Sr15Al2Zn3Ag15 (Immm) by ML-DFT-r2SCAN => elastic shear modulus 14.5 GPa
Hf4Ta3Ag2Pd3W6F2 (P4/nmm) by ML-DFT-r2SCAN => elastic shear modulus 77 GPa
YIrB (Pbca) by ML-DFT-PBEsol => elastic shear modulus 61 GPa
La2CuRuO6 (P-1) by ML-r²SCAN+U => elastic shear modulus 44.9 GPa
RbLiB2C14 (Amm2) by ML-DFT-PBEsol => elastic shear modulus 71 GPa
Ca10La4MgRh2 (Immm) by ML-DFT-r2SCAN => elastic shear modulus 12.5 GPa
Bi2TeS (Fd-3m) by ML-DFT-r2SCAN => elastic shear modulus 9.7 GPa
Ca3MgPd8O12 (Pnma) by ML-r²SCAN+rVV10 => elastic shear modulus 54 GPa